Machine-learning estimates, not calculations

[ML-estimated DFT-HSE06] MgO (Fm-3m), Ag atom occupying a Mg lattice site neighboring a Ca atom occupying a Mg lattice site: binding energy (positive if they attract) (Ag_Mg(0) + Ca_Mg(0) → Ag_Mg–Ca_Mg(0)) = 0.07 eV
[estimated DFT-HSE06] zinc-blende GaP, Fe atom occupying a Ga lattice site neighboring a La atom occupying a Ga lattice site: binding energy (positive if they attract) (Fe_Ga(0) + La_Ga(0) → Fe_Ga–La_Ga(0)) = 0.19 eV
[ML-predicted DFT-HSE06] rutile GeO2 (P4_2/mnm), Sr atom occupying a Ge lattice site neighboring an interstitial Li atom: binding energy (positive if they attract) (Fermi level at mid-gap) = 1.11 eV
[ML-estimated DFT-HSE06] θ-Al2O3 (C2/m), interstitial H atom neighboring an interstitial Mn atom: binding energy (positive if they attract) (H_i(+1) + Mn_i(+2) → H_i–Mn_i(+3)) = -1 eV
[ML-predicted DFT-r2SCAN] Mo (Im-3m), Hf migration by the vacancy mechanism, bcc, on Mo's site, paired with a vacancy of Mo: migration barrier = 1.57 eV
[ML-estimated DFT-HSE06] alpha-quartz SiO2, S atom occupying an O lattice site neighboring a Sc atom occupying a Si lattice site (remark: shallow levels aren't counted): transition level below conduction band (+1/0) = 5.59 eV
[ML-DFT-HSE06] zinc-blende GaAs, Ta atom occupying a Ga lattice site neighboring an interstitial H atom: binding energy (positive if they attract) (Ta_Ga(0) + H_i(-1) → Ta_Ga–H_i(-1)) = 0.59 eV
[ML-predicted DFT-HSE06] 2H-WSe2, Nb atom occupying a W lattice site neighboring a Sc atom occupying a W lattice site: binding energy (positive if they attract) (between neutral defects) = 0.56 eV
[estimated DFT-HSE06] monoclinic ZrO2 (P21/c), Ta on Zr's site next to Ta on Zr's site: binding energy (positive if they attract) (Fermi level at the conduction band's bottom) = 0.18 eV
[estimated DFT-HSE06] Cu2O (Pn-3m), C on Cu's site next to Si on Cu's site (remark: shallow levels aren't counted): transition level above valence band (+1/0) = 0.93 eV
[ML-predicted DFT-r2SCAN] LaAlO3 (R-3c), interstitial Se diffusion, rhombohedral, net charge 0: migration barrier = 1.19 eV
[ML-DFT-HSE06] beta-Si3N4, Sr atom occupying a Si lattice site neighboring an interstitial H atom (remark: shallow levels aren't counted): transition level above valence band (-1/-3) = 4.94 eV